ML-r2SCAN with HSE06's shift gives amorphous La<sub>2</sub>O<sub>3</sub>-doped MgO (9.3 mol% La<sub>2</sub>O<sub>3</sub>) (remark: a learned potential made the glass; this method failed a lab check) an estimated Tauc gap of 4.8 eV.
ML-r2SCAN+rVV10 gives amorphous Fe59Ta28Sr13 oxide (remark: a learned potential made the glass) a Young's modulus E of 86 GPa.
ML-r2SCAN+rVV10 predicts that rhombohedral Ca<sub>2</sub>OCl<sub>2</sub> (#166) has an effective mass of electrons of 0.8 m0.
ML-r2SCAN predicts that amorphous Al<sub>2</sub>O<sub>3</sub>-SiO<sub>2</sub>-Sc<sub>2</sub>O<sub>3</sub> (40.1 mol% Al<sub>2</sub>O<sub>3</sub> and 5.8 mol% Sc<sub>2</sub>O<sub>3</sub>, balance SiO<sub>2</sub>) (remark: a learned potential made the glass) has a form. energy of -3.1 eV/atom.
ML-r2SCAN gives monoclinic SnSrSiS<sub>4</sub> (#11) a valence-band hole effective mass of 1.0 m0.
ML-HSE06 + SOC predicts that the SiGe (71.875% Ge)/SiGe (53.125% Ge) interface on Si<sub>0.25</sub>Ge<sub>0.75</sub>(001) (remark: this method failed a lab check) has a ΔE<sub>v</sub> (Si<sub>0.28125</sub>Ge<sub>0.71875</sub> relative to Si<sub>0.46875</sub>Ge<sub>0.53125</sub>) of 0.1 eV.
ML-r2SCAN gives the (100) surface of tetragonal HgCaSrSi (#129) an E<sub>vac</sub> − E<sub>VBM</sub> of 3.0 eV.
ML-HSE06+D3 predicts that tetragonal SnBe<sub>2</sub>SiP<sub>4</sub> (#121) has an estimated bandgap of 1.4 eV.
ML-r2SCAN predicts that the (100) surface of orthorhombic ZnSc<sub>2</sub>Te<sub>4</sub> (#62) has an E<sub>vac</sub> − E<sub>VBM</sub> of 5.6 eV.
ML-r2SCAN predicts that monoclinic Mo<sub>4</sub>W<sub>4</sub>Mn<sub>3</sub> (#12) has a bulk modulus of 224 GPa.
ML-r2SCAN+rVV10 predicts that triclinic Cu<sub>2</sub>H<sub>13</sub>C<sub>24</sub>BrO<sub>7</sub> (#2) has an estimated bandgap of 1.1 eV.
ML-HSE06 predicts that amorphous As32Sb10Se44Te14 (remark: a learned potential made the glass) has an estimated gap without tail states of 1.8 eV.
an ML model of a dielectric-dependent hybrid + SOC gives the SrHf<sub>0.5</sub>Ti<sub>0.5</sub>O<sub>3</sub>/AgNb<sub>0.75</sub>Sb<sub>0.25</sub>O<sub>3</sub> interface on BiScO<sub>3</sub>(001) (remark: this method failed a lab check) a ΔE<sub>v</sub> (SrHf<sub>0.5</sub>Ti<sub>0.5</sub>O<sub>3</sub> relative to AgNb<sub>0.75</sub>Sb<sub>0.25</sub>O<sub>3</sub>) of -0.7 eV.
ML-r2SCAN+rVV10 with HSE06 band edges predicts that a monoclinic HfTe<sub>3</sub>(001)/hexagonal MoS<sub>2</sub>(0001) stack (remark: this method failed a lab check) has an electron barrier height of 0.8 eV.
ML-r2SCAN gives Y2Hf2O5Se2 (I4/mmm) an electronic dielectric constant of 5.1.
ML-r2SCAN gives amorphous Se<sub>82</sub>Ge<sub>12</sub>Nb<sub>6</sub> (remark: a learned potential made the glass) a static relative permittivity of 9.
ML-r2SCAN+rVV10 predicts that FrRbSn2Te4Br2 (P21) has an estimated bandgap of 1.3 eV.
ML-r2SCAN predicts that Br in Ni at 600 K has a segregation free energy at grain boundaries (ΔF<sub>seg</sub>) of -1.3 eV.
ML-r2SCAN+rVV10, quasi-harmonic to first order predicts that Na2Sr3Mn2Al2F18 (I213) has a direction-averaged linear expansion coefficient α<sub>L</sub>(300 K) computed with the r2SCAN functional of 21 ppm/K.
ML-r2SCAN predicts that monoclinic ZnMgS<sub>2</sub> (#8) has an effective mass of electrons of 0.24 m0.
ML-r2SCAN+rVV10 gives the (211) surface of cubic MoKO<sub>3</sub> (#221) a work function Φ of 3.9 eV.
ML-r2SCAN+rVV10 predicts that orthorhombic GaCuAg<sub>2</sub>Se<sub>2</sub>Te<sub>2</sub> (#31) has an estimated bandgap of 0.0 eV.
ML-r2SCAN+rVV10 predicts that rhombohedral Ba<sub>4</sub>Te<sub>3</sub>O (#167) has a bulk modulus of 34 GPa.
ML-HSE06 predicts that tetragonal LuRbGeO<sub>4</sub> (#137) has an estimated bandgap of 5.2 eV.